Properties predicted by machine learning for real and hypothetical materials:

## YSbO4 [No. 13]
ML-DFT-r2SCAN results
hole mass: 3.6 m_e

## TePt3Se2S6 [P63mc]
ML-DFT-r2SCAN results
hole mass: 1.29 m_e

## NaGa(SO4)2 [No. 12]
ML-DFT-r2SCAN results
hole mass: 2.60 m_e

## Sc6Al2In5N13 [No. 136]
ML-DFT-r2SCAN results
hole mass: 1.08 m_e

## Sc7Zn4In13Te21Se13 [No. 160]
ML-DFT-r2SCAN results
hole mass: 0.82 m_e

## VO(NO3)2 [No. 130]
ML-r2SCAN+U results
hole mass: 16.6 m_e

## NaCuZrS3 [No. 63]
ML-DFT-r2SCAN results
hole mass: 0.71 m_e

## scandium iodate (Sc(IO3)3) [No. 173]
ML-DFT-r2SCAN results
hole mass: 9.1 m_e

## CaZrTeO6 [No. 163]
ML-DFT-r2SCAN results
hole mass: 6.3 m_e

## KZnAsO4·H2O [No. 33]
ML-DFT-r2SCAN results
hole mass: 11.5 m_e

## SrLa2O4 [Pnma]
ML-r2SCAN+rVV10 results
hole mass: 3.6 m_e

## Li6Ac2LaRe3N12 [No. 2]
ML-DFT-r2SCAN results
hole mass: 3.9 m_e